Estimates, from a fitted model

Columns: ML-estimated band-gap energy [eV]; ML-estimated enthalpy of formation [eV per atom]
WO2.71F0.29 = 3.31 -2.24
In2CoS2.8Se1.2 = 1.47 -0.65
Cs0.92K0.08Ag2TeS6 = 2.07 -0.33
monoclinic Ba0.75Hg0.25Al4Se7 (Pc, monoclinic) = 3.05 -1.24
ZrHg2Cl6 = 3.75 -1.47
K1.4Na0.6Ge2Se5 = 2.24 -0.75
BaKSb0.04P0.96 = 1.29 -0.89
Ce3PS5Br2 = 2.43 -1.92
Ca3AlSbTe3 = 1.52 -1.30
BiI0.16Br0.84 = 0.27 -0.47
Co2Mn3Se8 = 0.74 -0.55
Lu0.62VBi0.38O4 = 2.70 -2.66
Hg3Bi2(OI4)2 = 2.10 -0.58
YZn0.99Ni0.01PO = 2.02 -2.12
Ce2Se0.09S2.91 = 1.67 -2.42
RbSiBiSe4 = 1.58 -0.72